Machine-learning estimates, not calculations

| compound | symmetry | system | functional | remark | result |
|---|---|---|---|---|---|
| alpha-quartz SiO2 | P3221 | Br substituting for O in the first coordination shell of a single Li atom replacing Si | ML-HSE06 | shallow levels aren't counted | 0/-1 thermodynamic level (from VBM) 3.56 eV |
| bixbyite In2O3 | - | W interstitial in charge state +6 | ML-predicted r2SCAN | - | kinetic barrier to long-range diffusion 1.77 eV |
| ZrSiO4 | - | O-site C with an adjacent O vacancy, q = 0, zircon-type | estimated r2SCAN | - | migration energy 2.26 eV |
| zinc-blende InP | - | Ga_P-Y_In complex | ML-predicted HSE06 | shallow levels aren't counted | position of the -1/-2 level above the VBM 1.25 eV |
| diamond | - | complex of gallium in place of one carbon atom and substitutional gallium on the carbon sublattice | surrogate HSE06 | shallow levels aren't counted | location of ε(+1/0) above the valence band edge 0.66 eV |
| wurtzite GaN | P63mc | complex of Te in place of one N atom and a Ga_i interstitial | ML-estimated HSE06 | - | binding energy when E_F lies at the valence band's top -1.26 eV |
| HfO2 | Pca21 | Lu_Hf substitutional defect in the first coordination shell of the Nb-on-Hf substitution | ML-predicted HSE06 | shallow levels aren't counted | ε(-2/-3) above the valence band maximum 5.71 eV |
| tetragonal SrTiO3 | - | Mn_Sr substitution beside Li substituting for Sr | estimated HSE06 | - | binding energy of the -1 complex -0.05 eV |
| wurtzite BeO | - | In_Be-Si_Be complex | estimated HSE06 | - | binding energy (positive if they attract) (In_Be(-1) + Si_Be(-2) → In_Be–Si_Be(-3)) 0.96 eV |
| Hf0.5Zr0.5O2 in hafnia's polar orthorhombic form, with Hf and Zr in alternate (001) planes | - | complex of boron substituting for hafnium and a manganese interstitial | ML-predicted HSE06 | shallow levels aren't counted | +1/0 level relative to the VBM 3.15 eV |
| zinc-blende GaSb | - | B_Ga-Ga_Sb complex | ML-HSE06 | shallow levels aren't counted | E(0/-1) − E_VBM 0.11 eV |
| α-Al2O3 | - | one Ca atom in place of a host Al atom in the first coordination shell of the O interstitial | ML-estimated HSE06 | shallow levels aren't counted | transition level below conduction band (+1/0) 7.2 eV |
| monoclinic Ga2O3 | - | C on Ga's site next to a vacancy of Ga | ML-estimated HSE06 | - | binding energy (positive if they attract) (C_Ga(+1) + v_Ga(-1) → C_Ga–v_Ga(0)) 1.33 eV |
| ZrO2 | P21/c | As migration by the vacancy mechanism, monoclinic, on O's site, paired with a vacancy of O, charge -1 | ML-predicted HSE06 | - | migration enthalpy 2.98 eV |
| wurtzite AlN | - | first-neighbour pair formed by substitutional Fe on the Al site and substitutional O on the N site | estimated HSE06 | - | binding energy for all-neutral constituents 3.11 eV |
| quartz-type GeO2 | - | mobile interstitial W in the +6 charge state | ML-HSE06 | - | activation energy for migration 1.54 eV |
| zinc-blende GaP | - | Zn_Ga-F_i complex | estimated HSE06 | shallow levels aren't counted | energy of the 0/-2 transition above the valence band top 0.88 eV |
| 3C-SiC | - | interstitial Li next to interstitial Ni | ML-HSE06 | shallow levels aren't counted | distance of the +2/+1 level below the conduction band 1.86 eV |
| Ge-I | - | nearest-neighbour configuration of one Fe atom in an interstitial position and interstitial O | ML-predicted HSE06 | shallow levels aren't counted | ε(+1/0) − E_V 0.49 eV |
| silicon | - | N(Si) diffusing via V(Si) carrying total charge +1 | ML-estimated HSE06 | - | migration barrier 3.01 eV |
| fluorite CaF2 | - | nearest-neighbour configuration of the Si-on-F substitution and the In-on-Ca substitution | ML-estimated HSE06 | - | binding energy for all-neutral constituents 4.76 eV |
| zinc-blende ZnS | F-43m | silicon atom occupying a sulfur site next to an oxygen interstitial | estimated HSE06 | - | binding energy for E_F pinned at the conduction band's bottom -1.38 eV |
| sinoite (Si2N2O) | - | substitutional Ga on the O site paired with an interstitial Cl atom at nearest-neighbour distance | ML-HSE06 | - | energy gain upon Ga_O(+1) + Cl_i(+1) → Ga_O–Cl_i(+2) 1.76 eV |
| rock-salt MgO | - | interstitial H atom with P at a site normally held by Mg as its nearest neighbour | ML-HSE06 | shallow levels aren't counted | ε(+2/0) above the valence band maximum 3.86 eV |